Estimates for ideal, clean interfaces

[surrogate r²SCAN+rVV10] C2/m Pt3Si(110) on Pmmn RuB2(001): W_sep = 4.85 J m⁻²
[surrogate r²SCAN+rVV10] I-4 Zr3Te(110)/Fm-3m PbS(100) (remark: this method failed a lab check: work of separation): W_sep = 2.8 J m⁻²
[surrogate r²SCAN+rVV10] Pm-3n V3Sb(100)/P-31c Ti6O(10-10): W_sep = 4.26 J m⁻²
[surrogate r²SCAN+rVV10] P3_121 GeO2(10-10)/Fm-3m K2SiF6(111): W_sep = 0.55 J m⁻²
[surrogate r²SCAN+rVV10] I4/mmm NbPd3(001) on Pnma La2TiO5(100) (remark: this method failed a lab check: work of separation): W_sep = 2.56 J m⁻²
[surrogate r²SCAN+rVV10] P4_2/mnm Ti2N(110)/I4_1/a ZrGeO4(112) (remark: this method failed a lab check: work of separation): W_sep = 3.63 J m⁻²
[surrogate r²SCAN+rVV10] Pd(111) on BiOCl(001) (matlockite structure) (remark: this method failed a lab check: a work of adhesion's change between two substrates): W_sep = 0.6 J m⁻²
[surrogate r²SCAN+rVV10] Pnma NiGe(011)/P-3m1 Rb2PtC2(10-10) (remark: this method failed a lab check: work of separation): W_sep = 0.7 J m⁻²
[surrogate r²SCAN+rVV10] P-43m Cu3TaS4(100) on R-3m NaInS2(10-14): W_sep = 0.8 J m⁻²
[surrogate r²SCAN+rVV10] Pm-3m Ba3SnO(110)/Pm-3n Nb3Sn(100): W_sep = 1.41 J m⁻²
[surrogate r²SCAN+rVV10] P6/mmm HfB2(0001)/P6/mmm YCo5(0001): W_sep = 4.79 J m⁻²
[surrogate r²SCAN+rVV10] Pm-3m FeNi3(100)/P4_132 Mo3Al2C(100): W_sep = 4.74 J m⁻²
[surrogate r²SCAN+rVV10] Pnnm Pd2B(010) on P63/m Nb3Se4(10-10): W_sep = 1.46 J m⁻²
[surrogate r²SCAN+rVV10] I4/mmm Pt2Si(100) on Cmcm BaZnOS(010) (remark: this method failed a lab check: work of separation): W_sep = 1.2 J m⁻²
[surrogate r²SCAN+rVV10] Ccce AuSn4(010) on Pm-3m MgPd(110): W_sep = 1.59 J m⁻²
[surrogate r²SCAN+rVV10] P6_3/mmc Ru(0001)/I-42d CdGeAs2(110) (remark: this method failed a lab check: work of separation): W_sep = 2.8 J m⁻²
[surrogate r²SCAN+rVV10] I4_1/amd YSi2(101)/F-43m GaP(110) (remark: this method failed a lab check: work of separation): W_sep = 1.24 J m⁻²
[surrogate r²SCAN+rVV10] Cmcm CaAg(001)/Fd-3m CoAl2O4(100) (remark: this method failed a lab check: work of separation): W_sep = 2.26 J m⁻²
[surrogate r²SCAN+rVV10] P2_1/m TiS3(10-1)/F-43m BAs(110): W_sep = 0.9 J m⁻²
[surrogate r²SCAN+rVV10] I-42d CuAlS2(101)/F-43m GaP(110): W_sep = 0.66 J m⁻²
[surrogate r²SCAN+rVV10] Pm-3m SrHg(100)/C2/c ZrMo2O8(001) (remark: this method failed a lab check: work of separation): W_sep = 2.53 J m⁻²
[surrogate r²SCAN+rVV10] Fm-3m Ir(111)/I4/mcm W5Si3(100): W_sep = 3.75 J m⁻²
[surrogate r²SCAN+rVV10] Pm-3n V3Ge(100) on Fm-3m Pt(111): W_sep = 4.87 J m⁻²
[surrogate r²SCAN+rVV10] I4_1md TaP(101)/I4/mcm Nb5Ge3(211): W_sep = 3.32 J m⁻²
[surrogate r²SCAN+rVV10] Pnma Mg2SiO4(100) on Cmc21 Si2N2O(010): W_sep = 2.54 J m⁻²
[surrogate r²SCAN+rVV10] P63mc PbI2(0001) [4H polytype] on R-3 ZnTiO3(0001): W_sep = 0.34 J m⁻²
[surrogate r²SCAN+rVV10] I4_1/a BaWO4(101)/Pnma GeS(001): W_sep = 0.34 J m⁻²
[surrogate r²SCAN+rVV10] I4/mmm Mn2Au(001)/I4/mmm BaO2(001) (remark: this method failed a lab check: work of separation): W_sep = 3.45 J m⁻²
[surrogate r²SCAN+rVV10] P4_2/mnm TaO2(101)/Fm-3m Ni(100): W_sep = 3.28 J m⁻²
[surrogate r²SCAN+rVV10] F-43m GaN(110)/P4_2/mnm CoF2(100): W_sep = 2.67 J m⁻²
[surrogate r²SCAN+rVV10] Fm-3m CaTe(100) on P4/nmm BaHI(001): W_sep = 0.5 J m⁻²
[surrogate r²SCAN+rVV10] Fm-3m Co(111) on Fm-3m CoO(100) (remark: this method failed a lab check: work of separation): W_sep = 1.19 J m⁻²